Machine-learning estimates (not simulated directly)

formula; functional; remark; hole barrier [eV]
W2B/c-BN(110) contact; ML-r2SCAN with HSE06 band edges; this method failed a lab check; 2.79
NbCr2/AlN(10-10) contact; ML-r2SCAN with HSE06 band edges; this method failed a lab check; 3.09
VSb2 on AlGaN2(000-1); ML-r2SCAN with HSE06 band edges; this method failed a lab check; 2.17
CrP2/Si(001) contact, with Pt segregation; ML-r2SCAN with HSE06 band edges; this method failed a lab check; 0.45
HfMo2 on BAs(001); ML-r2SCAN with HSE06 band edges; this method failed a lab check; 0.71
TiPt8/AlGaN2(000-1) contact; ML-r2SCAN with HSE06 band edges; this method failed a lab check; 2.14
Nb3Ge on ZnO(000-1); ML-r2SCAN with HSE06 band edges; this method failed a lab check; 2.28
YB12/3C-SiC(001) contact; ML-r2SCAN with HSE06 band edges; this method failed a lab check; 1.79
Sc3FeC4 on 6H-SiC(0001); ML-r2SCAN with HSE06 band edges; this method failed a lab check; 1.89
RhSi on F-terminated diamond(110); ML-r2SCAN with HSE06 band edges; this method failed a lab check; 4.18
Nb3Ir on SiGe(001); ML-r2SCAN with HSE06 band edges; this method failed a lab check; 0.46
Rh2Sb on CdZnTe2(110); ML-r2SCAN with HSE06 band edges; this method failed a lab check; 0.76
TaS2/Si(110) contact, with C segregation; ML-r2SCAN with HSE06 band edges; this method failed a lab check; 0.84
Pt2Si on AlGaN2(0001); ML-r2SCAN with HSE06 band edges; this method failed a lab check; 2.23
ScAl3 on ZnTe(110); ML-r2SCAN with HSE06 band edges; this method failed a lab check; 1.03
Hf3Rh5/ZnO(10-10) contact; ML-r2SCAN with HSE06 band edges; this method failed a lab check; 2.79